Surrogate-model predictions

Within surrogate r²SCAN+rVV10, Ti2GaC (0001)/Ba4As2O (101) (remark: this method failed a lab check: work of separation) is found to have an ideal work of separation of 1.5 J m⁻².

Within surrogate r²SCAN+rVV10, P63/mmc BaAgSb(10-10) on Pm-3m RbAu(110) is found to have an ideal work of separation of 0.6 J m⁻².

NbAs (001)/PdHg (101) was studied in surrogate r²SCAN+rVV10, where its ideal work of separation equals 3.1 J m⁻².

Within surrogate r²SCAN+rVV10, Bi(0001) on SiO2(001) (α-cristobalite structure) (remark: this method failed a lab check: a work of adhesion's change between two substrates) is found to have an ideal work of separation of 0.6 J m⁻².

Within surrogate r²SCAN+rVV10, Ta3N5 (110)/WSe2 (0001) is found to have an ideal work of separation of 0.5 J m⁻².

Within surrogate r²SCAN+rVV10, P63/mmc NiSb(0001) on C2/m CuAl(001) is found to have an ideal work of separation of 3.1 J m⁻².

Bi2O3 (10-1)/Rb3AuO (110) was studied in surrogate r²SCAN+rVV10, where its ideal work of separation equals 0.8 J m⁻².

Within surrogate r²SCAN+rVV10, a K (110) coating on Pb-terminated PbTiO3 (100) (remark: this method failed a lab check: a work of adhesion's change between two substrates) is found to have an ideal work of separation of 0.5 J m⁻².

Pm-3m TbZn(110) on I4/mcm Ta2Ni(101) was studied in surrogate r²SCAN+rVV10, where its ideal work of separation equals 3.4 J m⁻².

TiSb2 (112)/Zr (0001) was studied in surrogate r²SCAN+rVV10, where its ideal work of separation equals 3.2 J m⁻².

Within surrogate r²SCAN+rVV10, BaMoO3 (100)/CoSi (100) is found to have an ideal work of separation of 1.9 J m⁻².

RuAl(110) on Ca-ended CaTiO3(010) (orthorhombic perovskite structure) was studied in surrogate r²SCAN+rVV10 (remark: this method failed a lab check: a work of adhesion's change between two substrates), where its ideal work of separation equals 1.1 J m⁻².